Learned estimates of DFT results for possibly hypothetical materials (not calculations):

[ML-HSE06] RbTbZnSe3 (space group Cmcm), Zr_Tb (remark: further charges may be stable; 4f levels left out): (-/0) charge transition level above the VBM = 2.86 eV
[ML-r2SCAN+rVV10] amorphous C52Y40Zr8 oxide (remark: a learned potential made the glass): Young modulus = 82 GPa
[ML-r2SCAN+U] CoGa3Sc3SnO12 (space group P63mc): G = 80 GPa
[ML-r2SCAN] MgCrRu2 (112) surface (space group P4/mmm): E_vac − E_F = 4.17 eV
[ML-r2SCAN+rVV10] amorphous Sn0.48In0.35Si0.17O1.825 (remark: a learned potential made the glass): ΔE_form = -1.96 eV per atom
[an ML model of the study of adsorption in HSE06 (starting from r2SCAN+rVV10's structures)] MgTaIr2 (111) surface (space group Fm-3m): E_ad of O using HSE06 = -1.03 eV
[ML-r2SCAN+rVV10 with HSE06 band edges] BiVO4(11-1) [C2/c]/Ge(100) [Fd-3m] interface: valence band discontinuity ΔE_v (positive if higher in the film) = -2.79 eV
[ML-HSE06 with spin–orbit coupling] AlGaAs (56.25% Al)/InAlP (18.75% In) heterojunction (substrate: AlAs0.25P0.75(001)) (remark: this method failed a lab check): valence band discontinuity ΔE_v (positive if higher in the first layer) = 0.77 eV
[ML-DD-RSH-CAM] SrLaMgTaO6 (space group Pc), Al_Mg (remark: further charges may be stable): (0/+) charge transition level above the VBM = 6.11 eV
[ML-r2SCAN] chalcopyrite-ordered Ga2AsSb (remark: without LO-TO splitting): highest-frequency Γ mode without LO–TO splitting = 254 cm⁻¹
[ML-r2SCAN] LaRuSiN (space group P4mm): estimated electronic band gap = 0.00 eV
[ML-r2SCAN] BaSr4Te5 (space group C2/m): enthalpy of formation = -2.05 eV per atom
[ML-r2SCAN+U] MgV9Zn2O22 (space group P-1): valence-band hole effective mass = 9.2 m_e
[ML-r2SCAN] crystalline Ta3Zr on an a-Al2O3 substrate, interfacial oxygen 7 nm⁻² (remark: a learned potential made the glass): work of separation W_sep without relaxation = 1.92 J/m²
[ML-r2SCAN+rVV10] Y2Te2S (space group C2/m), T = 300 K: isotope-pure lattice thermal conductivity (LTC) = 2.82 W/(m K)
[ML-r2SCAN+rVV10] Co(0001)/1L WSi2N4 junction: ideal work of separation (unrelaxed) = 0.47 J/m²
[ML-r2SCAN+rVV10] amorphous In0.89Ti0.11O1.555 (remark: a learned potential made the glass): density (d) = 6.60 g/cm^3
[ML-r2SCAN+U] Gd12AgBi3O24 (space group P-1): static dielectric constant ε_0 = 21.4
[an ML model of the study of a defect (r2SCAN+rVV10, against HSE06's band edges)] CdMg2Te3 (space group P-43m), H_i (remark: further charges may be stable): energy of formation of the defect with the Fermi energy at the gap centre, in the growth limit that favours it = 2.03 eV
[ML-r2SCAN] amorphous La0.6Sr0.4O1.3 (remark: a learned potential made the glass): zero-frequency dielectric constant = 20.3
[ML-r2SCAN] Ti6Ni5Ga (001) surface (space group P-1): E_vac − E_F = 4.13 eV
[ML-r2SCAN+rVV10] Tl4PdCl6 (101) surface (space group P4/mnc): valence band maximum below the vacuum level = 5.81 eV
[ML-r2SCAN] Ho3Mn2Co7 (space group R-3m): G = 38.9 GPa
[ML-r2SCAN] AlSi (114) surface (space group I4/mmm): E_vac − E_F = 4.34 eV